* Cs2SbBr5 (I4mm): ML-r2SCAN+rVV10 modulus of rigidity 6 GPa
* cubic BaF2 (110) on top of rhombohedral Ga7Te10 (01-12): ML-r2SCAN+rVV10 (remark: this method failed a lab check) work of interfacial separation 0.4 J/m²
* cubic Ir (100) on top of cubic Na2S (111): ML-r2SCAN+rVV10 (remark: this method failed a lab check) work of interfacial separation 0.9 J/m²
* Sr4Mg3NiF16 (P1): ML-r2SCAN+U conduction-band effective mass 48 m₀
* cubic CsF (100)/cubic ZrO2 (110): ML-r2SCAN+rVV10 with HSE06 band edges hole barrier from CsF into ZrO2 -2.5 eV
* SrCa2Ir (Pnma): ML-DFT-r2SCAN predicted band gap 0.0 eV
* Sr3Zr2MoO9 (#12): ML-r2SCAN+U bulk modulus 167 GPa
* cubic CsF (100)/SiC (100) [F-43m], fit 4: ML-r2SCAN+rVV10 with HSE06 band edges hole barrier from CsF into SiC -2.2 eV
* Hf2Ti24Bi3Sb3 (#99): ML-DFT-r2SCAN predicted band gap 0.0 eV
* Ru (10-11)–single-layer MoSSe (S side down) interface: ML-r2SCAN+rVV10 unrelaxed separation energy per unit area 1.8 J/m²
* Sr4Rh3NbO12 (#166): ML-DFT-HSE06 predicted band gap 0.1 eV
* RbGaCO3 (#12): ML-DFT-r2SCAN conduction-band effective mass 1.0 m₀
* La8Rh5Pd (I-4), (100) surface: ML-DFT-r2SCAN surface formation energy 0.9 J/m²
* InBi2Ru2I9 (#122): ML-r2SCAN+rVV10 predicted band gap 0.9 eV
* RuOsSi3 (#60), (110)-oriented surface: an ML model of the study of adsorption in HSE06 (starting from r2SCAN's structures) hybrid-DFT (HSE06) adsorption energy for *O -0.4 eV
* GdInSe2 (R-3m), (10-14) surface: ML-r2SCAN+rVV10 IP 4.1 eV